According to ML-HSE, MnCoSi$_3$ (manganese cobalt silicide) (Pbcn) has a predicted energy gap of 0.72 eV.